# Learned estimates of DFT results for materials that may not exist

We ran ML-DFT (LDA) on Ca2Ag7Zn (P-4m2) and found that its B_0 is 76 GPa. We ran ML-r2SCAN+rVV10 on PuO2(SeO3) (P21/m) and found that its B_0 is 35.2 GPa. When TbO(NO3) (P-421m) is calculated with ML-r2SCAN+rVV10, the B_0 is 82 GPa. We ran ML-DFT (r2SCAN) on YbCuGa2 (R-3m) and found that its B_0 is 79 GPa. When Pa4Al3N (R-3m) is calculated with ML-DFT (LDA), the B_0 is 121 GPa. We ran ML-DFT (r2SCAN) on Ag2LaScS4 (P2/m) and found that its B_0 is 64 GPa. When scheelite-type lanthanum orthoarsenate is calculated with ML-DFT (r2SCAN), the B_0 is 137 GPa. When Mg3MnO4 (Amm2) is calculated with ML-r2SCAN+U, the B_0 is 162 GPa. We ran ML-DFT (r2SCAN) on TiFe7Ge7As7Se2 (P3m1) and found that its B_0 is 94 GPa. When CaGa2PbO6 (R-3) is calculated with ML-DFT (r2SCAN), the B_0 is 124 GPa. When CH2N5Rb (Pnma) is calculated with ML-r2SCAN+rVV10, the B_0 is 21.9 GPa. We ran ML-DFT (r2SCAN) on Ti6Zn2InC2 (Cmcm) and found that its B_0 is 134 GPa. We ran ML-DFT (r2SCAN) on Sc3Mn3Sb12Ir2Ru6 (I-42d) and found that its B_0 is 122 GPa. When NaAcSiSe4 (P21/m) is calculated with ML-r2SCAN+rVV10, the B_0 is 29.4 GPa. When Ca2LaZn2Ga4 (C2/c) is calculated with ML-DFT (r2SCAN), the B_0 is 57 GPa. When Ir2S5 (Pmmn) is calculated with ML-r2SCAN+rVV10, the B_0 is 136 GPa. We ran ML-DFT (r2SCAN) on BaSc4GeTe8 (C2) and found that its B_0 is 32.4 GPa. We ran ML-DFT (r2SCAN) on NaBiTeS (F-43m) and found that its B_0 is 37.3 GPa. We ran ML-DFT (r2SCAN) on YZrAs (P4/nmm) and found that its B_0 is 98 GPa. We ran ML-DFT (r2SCAN) on SmNi3Ge3 (I4/mmm) and found that its B_0 is 133 GPa. When Y2ZnPt4Al3 (P-4m2) is calculated with ML-DFT (r2SCAN), the B_0 is 137 GPa. We ran ML-DFT (r2SCAN) on Ca2RhGe (Amm2) and found that its B_0 is 53 GPa. When Al5As3S3 (Pmc21) is calculated with ML-r2SCAN+rVV10, the B_0 is 53 GPa. When La3CuIn12 (P4/mmm) is calculated with ML-DFT (r2SCAN), the B_0 is 55 GPa.